Surrogate-model predictions

Crystal; Theory; Remark; Work of separation [J/m²]
Sb(0001) on B-ended NbB2(0001) (aluminium diboride structure); ML-predicted r2SCAN+rVV10; this method has passed no lab check, and failed one on pairs that react; 0.91
B2 ErMg(111)/CrB-type NiB(010); ML-predicted r2SCAN+rVV10; -; 3.02
tetragonal Ti5Se4(100)/tetragonal Ta2Se(001); ML-predicted r2SCAN+rVV10; -; 0.46
orthorhombic Sc2S3(001)/rhombohedral NdAlO3(11-20); ML-predicted r2SCAN+rVV10; -; 1.03
cubic HoTl(100)/cubic Li2S(110); ML-predicted r2SCAN+rVV10; this method failed a lab check: work of separation; 0.99
fcc Ag(111)/hexagonal ZrNi3(10-10); ML-predicted r2SCAN+rVV10; -; 2.95
hexagonal BN(0001)/rhombohedral MgPSe3(0001); ML-predicted r2SCAN+rVV10; -; 0.32
orthorhombic Bi2TeO6(010)/rhombohedral CdCN2(01-12); ML-predicted r2SCAN+rVV10; -; 0.72
hexagonal NdGa2(0001)/1T-PdTe2(0001); ML-predicted r2SCAN+rVV10; -; 2.59
P-31m Ta2N(11-2-1) on Fd-3m LiGa(110); ML-predicted r2SCAN+rVV10; -; 2.37
Pm-3m NbRh3(110) on P63/mcm Zr5Ge3(10-10); ML-predicted r2SCAN+rVV10; -; 4.93
cubic ZrRh3(100)/cubic LiBr(110); ML-predicted r2SCAN+rVV10; this method failed a lab check: work of separation; 0.96